At the ML-HSE06 hybrid DFT level, La12Pr8Sb5As15 in I4mm (remark: 4f levels left out) shows an estimated band gap E_g of 0.00 eV. According to ML-DD-r²SCANH with spin-orbit coupling, GaLa2Sb3 in Cc has an estimated band gap E_g of 0.36 eV. At the ML-r²SCAN+rVV10 level, amorphous zinc hafnium phosphorus indium oxide (Hf/(Zn+Hf+P+In) = 0.19, P/(Zn+Hf+P+In) = 0.18, In/(Zn+Hf+P+In) = 0.03) (remark: a learned potential made the glass) shows a Young's modulus (Y) of 92 GPa. According to ML-r2SCAN meta-GGA, amorphous Se-Ge-Sb-As (35 at.% Ge, 15 at.% Sb and 9 at.% As, balance Se) (remark: a learned potential made the glass) has a static dielectric constant of 21.1. According to ML-r2SCAN meta-GGA, Zr3AlSe in Cmcm has an E_form of -0.87 eV atom⁻¹. According to ML-r²SCAN+U, Ca11MnZn3WO18 in P-62m has an E_form of -2.82 eV atom⁻¹. At the ML-r²SCAN+rVV10 level, amorphous SiN (atomic ratio Si:N = 48:52, 2.467 g/cm3) (remark: a learned potential made the glass) shows a ΔE_f of -0.85 eV atom⁻¹. According to ML-r²SCAN+rVV10, amorphous Te-Mo-In (15 at.% Mo and 11 at.% In, balance Te) (remark: a learned potential made the glass) has a ΔE_f of -0.13 eV atom⁻¹. At the ML-r2SCAN meta-GGA level, Nb23B50 in P-1 shows a G-modulus of 222 GPa. According to ML-HSE06 + spin-orbit coupling, the junction between AlGaSb (Al content 87.5%) and InSb, pseudomorphic on GaSb(001) (remark: this method failed a lab check) has a conduction band step from Al0.875Ga0.125Sb to InSb of -0.62 eV. At the ML-r²SCAN+rVV10 level, rhombohedral PrAlO3(10-14) on a tetragonal InGaP2(112) [zincblende (110)] substrate (remark: this method failed a lab check) shows an interfacial work of separation of 1.31 J/m². At the ML-HSE06 hybrid DFT level, monoclinic NbLaSr2O6 in C2/m shows an estimated band gap E_g of 4.73 eV. At the ML-r²SCAN on a learned potential's paths level, O migration by the vacancy mechanism in Nd2O3 in P-3m1 (charge: -2, path: the easiest) shows an activation energy for migration of 0.54 eV. According to ML-r²SCAN+rVV10, hexagonal AgCoO2(10-10) on a rhombohedral CaCO3(21-34) substrate, lattice match 3 (remark: this method failed a lab check) has an interfacial work of separation of 0.73 J/m². According to ML-r²SCAN+rVV10, orthorhombic ULiKSe3 in Cmcm has a G-modulus of 17.8 GPa. At the ML-r²SCAN+rVV10 level, orthorhombic ZrGe2(001) on a tetragonal Cu2CdSiTe4(001) substrate (remark: this method failed a lab check) shows an interfacial work of separation of 0.85 J/m².